Learned estimates of DFT results for possibly hypothetical materials.

[ML-r²SCAN+rVV10] P63/mmc Nb2GaC(0001) on P63/mmc Cd(0001) (remark: this method failed a lab check): ideal work of separation = 2.88 J m⁻²
[ML-r²SCAN+rVV10] I4/m Ta4N5(100) on Fm-3m Pd(110) (remark: this method failed a lab check): ideal work of separation = 3.56 J m⁻²
[ML-r²SCAN+rVV10] cubic Pt(111)/tetragonal ZnGeP₂(110) junction (remark: this method failed a lab check): ideal work of separation = 2.91 J m⁻²
[ML-r²SCAN+rVV10] tetragonal SmSF(001)/trigonal La₂O₂S(01-11) junction (remark: this method failed a lab check): ideal work of separation = 0.96 J m⁻²
[ML-r²SCAN+rVV10] tetragonal ZrO₂(101)/tetragonal Mo₂B(101) junction (remark: this method failed a lab check): ideal work of separation = 2.19 J m⁻²
[ML-r²SCAN+rVV10] tetragonal CoSn₂(101)/tetragonal ZnF₂(110) junction (remark: this method failed a lab check): ideal work of separation = 0.49 J m⁻²
[ML-r²SCAN+rVV10] tetragonal MoSi₂(101)/orthorhombic MgSiN₂(010) junction (remark: this method failed a lab check): ideal work of separation = 2.02 J m⁻²
[ML-r²SCAN+rVV10] orthorhombic SrV₂O₆(001)/orthorhombic Cu₂ZnSiS₄(010) junction (remark: this method failed a lab check): ideal work of separation = 0.46 J m⁻²
[ML-r²SCAN+rVV10] trigonal CaCd₂Sb₂(0001)/hexagonal CuS(0001) junction (remark: this method failed a lab check): ideal work of separation = 1.09 J m⁻²
[ML-r²SCAN+rVV10] cubic TmTl(111)/4H SiC(11-20) junction (remark: this method failed a lab check): ideal work of separation = 2.63 J m⁻²
[ML-r²SCAN+rVV10] cubic InTe(110)/cubic ZnS(100) junction, fit 2 (remark: this method failed a lab check): ideal work of separation = 0.57 J m⁻²
[ML-r²SCAN+rVV10] C2/m NbSb2(20-1) on P63cm GdInO3(10-10) (remark: this method failed a lab check): ideal work of separation = 1.05 J m⁻²
[ML-r²SCAN+rVV10] cubic Mo(110)/TaN(10-10) [P-6m2] junction (remark: this method failed a lab check): ideal work of separation = 3.85 J m⁻²
[ML-r²SCAN+rVV10] trigonal CaMg₂Sb₂(0001)/hexagonal WSe₂(0001) junction (remark: this method failed a lab check): ideal work of separation = 0.37 J m⁻²
[ML-r²SCAN+rVV10] cubic V₃Ge(100)/orthorhombic FeAl₆(001) junction (remark: this method failed a lab check): ideal work of separation = 3.80 J m⁻²
[ML-r²SCAN+rVV10] rhombohedral Pt₃Te₄(0001)/cubic Mg₃NF₃(100) junction (remark: this method failed a lab check): ideal work of separation = 0.47 J m⁻²
[ML-r²SCAN+rVV10] tetragonal Ti₂N(210)/tetragonal InGaSb₂(100) [zincblende (110)] junction (remark: this method failed a lab check): ideal work of separation = 2.23 J m⁻²
[ML-r²SCAN+rVV10] cubic AuZn(110)/cubic ZnS(111)A junction, fit 2 (remark: this method failed a lab check): ideal work of separation = 1.07 J m⁻²
[ML-r²SCAN+rVV10] hexagonal Ta₂AlC(0001)/orthorhombic YScO₃(001) junction (remark: this method failed a lab check): ideal work of separation = 2.52 J m⁻²
[ML-r²SCAN+rVV10] rhombohedral LaCuO₂(01-12)/trigonal BaMg₂As₂(10-11) junction (remark: this method failed a lab check): ideal work of separation = 0.85 J m⁻²
[ML-r²SCAN+rVV10] P63/mmc MoSe2(0001) on Cmc21 Ge2ON2(100), fit 2 (remark: this method failed a lab check): ideal work of separation = 0.40 J m⁻²
[ML-r²SCAN+rVV10] cubic NaI(110)/trigonal CaZn₂As₂(10-11) junction (remark: this method failed a lab check): ideal work of separation = 0.36 J m⁻²
[ML-r²SCAN+rVV10] tetragonal FeNi(101)/rhombohedral AlF₃(0001) junction, fit 2 (remark: this method failed a lab check): ideal work of separation = 0.98 J m⁻²
[ML-r²SCAN+rVV10] I41/amd Sn(110) on P63/mcm Y5Si3(0001) (remark: this method failed a lab check): ideal work of separation = 2.26 J m⁻²